Estimates, from a fitted model

For each compound: ML-estimated volume per atom [Å³ per atom]; ML-estimated thermal conductivity κ [W m⁻¹ K⁻¹]; ML-estimated microhardness [gigapascals]
GdMgCuSe₃, 22 1.10 2.2
SbTeCu, 26 2.39 2.7
LaSmO₃, 15.8 2.14 6.3
Y₂TaMoO₇, 12.5 2.79 9
FeCoAsO₄F, 11.9 2.61 4.4
SnSrF6, 17.2 2.65 1.9
Hf3Sc9Al3GeO26, 11.3 3.52 12
NiTe₂H₂₀N₂O₁₄, 9.1 0.92 0.9
BaSiH₆O₆, 10.0 1.05 1.9
P₀.₈As₀.₂H₈CSN₃O₄, 10.0 0.93 0.76
K₂Li₄S₃, 19.7 4.02 1.3
Gd₂TeF₂, 21 1.95 3.6
CsMn₂H₃O₆, 12.5 1.74 4.2
Rb4Ge(AsSe3)4, 30 0.63 0.8
AgSbC₃S₂OF₆, 16.3 0.70 1.5
HfBr₄ (hafnium tetrabromide), 33 0.90 0.69